Machine-learning estimates, not calculations

estimated r²SCAN+rVV10 predicts that a fcc Pt(111)/tetragonal RbAgO(101) junction (remark: this method failed a lab check: work of separation) has a work of separation of 1.11 J/m².